Estimated by a model fitted to DFT

surrogate r2SCAN+rVV10 run on Fm-3m HoAs(100) deposited on Pnnm FeSe2(101) (remark: this method failed a lab check: work of separation) finished: ideal work of separation (W_sep) = 1.17 J/m²
surrogate r2SCAN+rVV10 run on R-3m LiPb(10-11) deposited on I-42d ZnGeAs2(110) (remark: this method failed a lab check: work of separation) finished: ideal work of separation (W_sep) = 1.2 J/m²
surrogate r2SCAN+rVV10 run on I4/mcm W5Si3(110) deposited on Pm-3m FeRh(110) finished: ideal work of separation (W_sep) = 4.28 J/m²
surrogate r2SCAN+rVV10 run on P4/mbm V3B2(110) deposited on R-3m NaLuS2(10-14) (remark: this method failed a lab check: work of separation) finished: ideal work of separation (W_sep) = 1.74 J/m²
surrogate r2SCAN+rVV10 run on Pm-3m BaNbO3(110) deposited on Pm-3m UO3(100) (remark: this method failed a lab check: work of separation) finished: ideal work of separation (W_sep) = 2.38 J/m²
surrogate r2SCAN+rVV10 run on Pnnm CrB4(001) deposited on Fm-3m Ar(111) (remark: this method failed a lab check: work of separation) finished: ideal work of separation (W_sep) = 0.26 J/m²
surrogate r2SCAN+rVV10 run on P-62m NaO(10-10) on Pnma SnS(100) finished: ideal work of separation (W_sep) = 0.62 J/m²
surrogate r2SCAN+rVV10 run on P6_3/mmc Hf2S(10-10) deposited on Im-3m Nb(110) finished: ideal work of separation (W_sep) = 3.12 J/m²
surrogate r2SCAN+rVV10 run on Cu(111) deposited on VN(001) (rock salt type) (remark: this method has passed no lab check, and failed one on pairs that react) finished: separation work = 1.83 J/m²
surrogate r2SCAN+rVV10 run on Pm-3m RuAl(100) deposited on Fm-3m La(100) finished: ideal work of separation (W_sep) = 4.43 J/m²
surrogate r2SCAN+rVV10 run on I4/mmm NbPd3(112) deposited on P6/mmm YGa2(0001) finished: ideal work of separation (W_sep) = 3.1 J/m²
surrogate r2SCAN+rVV10 run on Pnma ZrPtGe(001) deposited on Pm-3m FeCo(110) finished: ideal work of separation (W_sep) = 3.63 J/m²